Surrogate-model predictions

Compound  Theory  Work of separation [J/m²]
CaNb<sub>2</sub>O<sub>4</sub>(010) on top of MgNb<sub>2</sub>O<sub>6</sub>(100)  ML-estimated r2SCAN+rVV10  3.1
BeS(110) on top of Sm<sub>2</sub>O<sub>2</sub>S(0001)  ML-estimated r2SCAN+rVV10  1.1